Machine-learning estimates for real and hypothetical materials (not first-principles results)

triclinic C13H11N3OSe in P-1, no. 2 by ML-r2SCAN + SOC → conduction-band spin splitting 0.0 meV
LaMg2Au4Ga in R-3m by ML-r²SCAN → lowest plasmon energy ħω_pl 11.2 eV
tetragonal Sr2Au7Ge in P-4m2, no. 115 by ML-r²SCAN → density of states at the Fermi energy 0.329 per eV per atom
SnCo4As2 in P42/mnm by ML-r²SCAN → Fermi velocity vF (rms) 2.71 ×10⁵ m/s